Learned estimates of DFT results for materials that may not exist.

Calculations on the interface of Ge with Si0.6875Ge0.28125Sn0.03125 (substrate: Ge(110)) with ML-HSE06 + SOC (remark: this method failed a lab check) yield a hole barrier from the first layer into the second of 0.39 eV.

With ML-r²SCAN+rVV10, we obtain for the (11-20) surface of MgZn4InAlO8 in R3m an ionization potential of 5.91 eV.

Calculations on Al2MnGa5 in C2/c with ML-DFT-PBEsol yield a bulk modulus of 91 GPa.

Calculations on Na(110) on NaTaO3(001) (orthorhombic perovskite structure) with ML-r²SCAN+rVV10 (remark: this method failed a lab check) yield a work of separation of 0.81 J/m².